Compound	Method	Remark	Work per unit area to separate the interface into two free surfaces [J m-2]
Pbam PbZrO3(001) on Fm-3m CaO(100)	ML-r²SCAN+rVV10	this method failed a lab check	1.54
tetragonal KAgO(110)/monoclinic MnPS<sub>3</sub>(001) interface	ML-r²SCAN+rVV10	this method failed a lab check	0.24
columbite MgNb<sub>2</sub>O<sub>6</sub>(010)/tetragonal CuGaS<sub>2</sub>(103) interface, lattice match 2	ML-r²SCAN+rVV10	this method failed a lab check	0.80
orthorhombic InBr(110)/hexagonal GaN(10-10) interface	ML-r²SCAN+rVV10	this method failed a lab check	0.95
F-43m GaSb(111)A on R-3m RbDyO2(0001)	ML-r²SCAN+rVV10	this method failed a lab check	0.30
I41/amd WB(001) on P63/mmc Os(10-10)	ML-r²SCAN+rVV10	this method failed a lab check	5.56
cubic Na<sub>2</sub>S(110)/cubic AlP(110) interface, lattice match 2	ML-r²SCAN+rVV10	this method failed a lab check	0.97
P63/mmc Hf2S(0001) on I4/mmm Y2BiO2(101)	ML-r²SCAN+rVV10	this method failed a lab check	2.44
orthorhombic LaGaO<sub>3</sub>(100)/cubic AlP(110) interface	ML-r²SCAN+rVV10	this method failed a lab check	2.07
tetragonal SrNb<sub>4</sub>O<sub>6</sub>(001)/orthorhombic YF<sub>3</sub>(010) interface	ML-r²SCAN+rVV10	this method failed a lab check	0.78
tetragonal TiAlN<sub>2</sub>(001) [rock salt (100)]/orthorhombic Ba<sub>3</sub>P<sub>4</sub>(100) interface	ML-r²SCAN+rVV10	this method failed a lab check	1.21
fcc Cu(111)/rhombohedral ZnPdF<sub>6</sub>(0001) interface	ML-r²SCAN+rVV10	this method failed a lab check	2.38
Heusler Co<sub>2</sub>FeSi(110)/tetragonal CuGaSe<sub>2</sub>(110) interface	ML-r²SCAN+rVV10	this method failed a lab check	1.75
wurtz-stannite AgCd<sub>2</sub>GaS<sub>4</sub>(100)/tetragonal MgH<sub>2</sub>(101) interface	ML-r²SCAN+rVV10	this method failed a lab check	0.80
orthorhombic CuTe(001)/α-Ti<sub>3</sub>AlC<sub>2</sub>(0001) interface	ML-r²SCAN+rVV10	this method failed a lab check	2.46
cubic CoSi<sub>2</sub>(110)/orthorhombic Bi<sub>2</sub>GeO<sub>5</sub>(100) interface, lattice match 2	ML-r²SCAN+rVV10	this method failed a lab check	2.12